Estimated by a model fitted to DFT

Q: What does ML-estimated r²SCAN+rVV10 give for Immm V3B4(001) on Pm-3m Ti3InN(111)?
A: The work of separation (WoS) is 4.37 J/m².

Task: estimate the ML-estimated r²SCAN+rVV10 result for the rhombohedral NiS(112̄0)/delafossite PtCoO₂(0001) interface.
Answer: work of separation (WoS) 3.76 J/m²

Q: What does ML-estimated r²SCAN+rVV10 give for the hexagonal Co(101̄1)/anti-K2NiF4-type Ca₄P₂O(001) interface (remark: this method failed a lab check: work of separation)?
A: The work of separation (WoS) is 1.77 J/m².

Task: estimate the ML-estimated r²SCAN+rVV10 result for the face-centered cubic Rh(110)/cubic RuTe₂(110) interface (remark: this method failed a lab check: work of separation).
Answer: work of separation (WoS) 2.84 J/m²

Q: What does ML-estimated r²SCAN+rVV10 give for the tetragonal Zr₂Si(001)/rhombohedral RbIO₃(112̄0) interface (remark: this method failed a lab check: work of separation)?
A: The work of separation (WoS) is 6.24 J/m².

Task: estimate the ML-estimated r²SCAN+rVV10 result for the hexagonal FeSn(0001)/hexagonal TlInS₂(0001) interface (remark: this method failed a lab check: work of separation).
Answer: work of separation (WoS) 0.39 J/m²

Task: estimate the ML-estimated r²SCAN+rVV10 result for the D0a Cu₃Al(021)/cubic FeCo(110) interface.
Answer: work of separation (WoS) 3.48 J/m²

Q: What does ML-estimated r²SCAN+rVV10 give for the hexagonal Zr₅Al₃C(101̄0)/orthorhombic HfSi₂(021) interface?
A: The work of separation (WoS) is 3.12 J/m².

Task: estimate the ML-estimated r²SCAN+rVV10 result for the 3C-Ag(110)/L12-ordered CuAu₃(100) interface.
Answer: work of separation (WoS) 2.61 J/m²

Q: What does ML-estimated r²SCAN+rVV10 give for the CuAu(101)/quartz-type GeO₂(0001) interface (remark: this method failed a lab check: a work of adhesion's change between two substrates)?
A: The interfacial cleavage energy is 0.54 J/m².

Q: What does ML-estimated r²SCAN+rVV10 give for the rhombohedral PtTe(0001)/orthorhombic BaI₂(001) interface (remark: this method failed a lab check: work of separation)?
A: The work of separation (WoS) is 0.31 J/m².

Task: estimate the ML-estimated r²SCAN+rVV10 result for the tetragonal Ti₅Si₄(001)/cubic KCl(100) interface (remark: this method failed a lab check: work of separation).
Answer: work of separation (WoS) 0.62 J/m²

Task: estimate the ML-estimated r²SCAN+rVV10 result for the orthorhombic Ti₃B₄(001)/tetragonal ScPO₄(110) interface (remark: this method failed a lab check: work of separation).
Answer: work of separation (WoS) 1.6 J/m²

Q: What does ML-estimated r²SCAN+rVV10 give for Cmcm CaAg(111) on Fm-3m MgO(100) (remark: this method failed a lab check: work of separation)?
A: The work of separation (WoS) is 0.54 J/m².

Task: estimate the ML-estimated r²SCAN+rVV10 result for the tetragonal CsAgO(110)/tetragonal Cs₂HgO₂(001) interface.
Answer: work of separation (WoS) 0.31 J/m²

Task: estimate the ML-estimated r²SCAN+rVV10 result for the hexagonal Hf(101̄1)/rhombohedral Bi₂Te₃(0001) interface (remark: this method failed a lab check: work of separation).
Answer: work of separation (WoS) 2.1 J/m²

Task: estimate the ML-estimated r²SCAN+rVV10 result for the tetragonal TiGa₃(101)/orthorhombic AgCu₂PS₄(010) interface (remark: this method failed a lab check: work of separation).
Answer: work of separation (WoS) 1.42 J/m²

Q: What does ML-estimated r²SCAN+rVV10 give for the cubic LaPd₃(110)/face-centered cubic Au(110) interface?
A: The work of separation (WoS) is 3.33 J/m².

Q: What does ML-estimated r²SCAN+rVV10 give for the orthorhombic AuSn₄(001)/cubic FeNi₃(111) interface?
A: The work of separation (WoS) is 2.64 J/m².

Q: What does ML-estimated r²SCAN+rVV10 give for the body-centered cubic W(110)/hexagonal Zr(101̄0) interface?
A: The work of separation (WoS) is 4.9 J/m².

Task: estimate the ML-estimated r²SCAN+rVV10 result for the hexagonal Pt₂Si₃(101̄0)/cubic AlP(100) interface (remark: this method failed a lab check: work of separation).
Answer: work of separation (WoS) 2.1 J/m²

Task: estimate the ML-estimated r²SCAN+rVV10 result for the orthorhombic CaAg(001)/monoclinic AlNbO₄(001) interface (remark: this method failed a lab check: work of separation).
Answer: work of separation (WoS) 0.75 J/m²

Task: estimate the ML-estimated r²SCAN+rVV10 result for Pd(111) on Mo5Si3(101) (W5Si3 structure) (remark: this method has passed no lab check, and failed one on pairs that react).
Answer: interfacial cleavage energy 4.51 J/m²

Task: estimate the ML-estimated r²SCAN+rVV10 result for the tetragonal NbRu(101)/hexagonal MnAs(101̄0) interface.
Answer: work of separation (WoS) 2.77 J/m²

Task: estimate the ML-estimated r²SCAN+rVV10 result for the B2 SmRh(110)/cubic Si(110) interface (remark: this method failed a lab check: work of separation).
Answer: work of separation (WoS) 2.82 J/m²

Task: estimate the ML-estimated r²SCAN+rVV10 result for Pnma Ru4Si3(001) on P-3m1 TiTe2(0001).
Answer: work of separation (WoS) 1.11 J/m²

Task: estimate the ML-estimated r²SCAN+rVV10 result for the hexagonal MnSb(101̄0)/face-centered cubic Al(100) interface.
Answer: work of separation (WoS) 1.56 J/m²

Q: What does ML-estimated r²SCAN+rVV10 give for the Al₃Sc(111)/LiYF₄(101) interface (remark: this method failed a lab check: a work of adhesion's change between two substrates)?
A: The interfacial cleavage energy is 0.51 J/m².

Task: estimate the ML-estimated r²SCAN+rVV10 result for the hexagonal NbN(101̄1)/orthorhombic MoP₂(010) interface.
Answer: work of separation (WoS) 2.58 J/m²

Task: estimate the ML-estimated r²SCAN+rVV10 result for the Pb(001)/rutile-type SiO₂(100) interface (remark: this method failed a lab check: a work of adhesion's change between two substrates).
Answer: interfacial cleavage energy 0.35 J/m²

Task: estimate the ML-estimated r²SCAN+rVV10 result for the monoclinic Nb₆C₅(021)/fcc Cu(111) interface.
Answer: work of separation (WoS) 2.79 J/m²

Q: What does ML-estimated r²SCAN+rVV10 give for the hexagonal Sr(0001)/cubic LaNi₂(100) interface?
A: The work of separation (WoS) is 1.55 J/m².